Surrogate-model predictions

1. α-Al2O3, complex of Fe on the Al site and a Co interstitial: surrogate HSE06 (remark: shallow levels aren't counted) +1/0 thermodynamic level (from VBM) 3.95 eV